Machine-learning estimates, not calculations

Calculations on a vacancy of Zr next to a vacancy of Zr in monoclinic ZrO2 in P21/c with ML-estimated HSE06 hybrid DFT (remark: shallow levels aren't counted) yield a transition level ε(-/2-) measured from the VBM of 1.79 eV.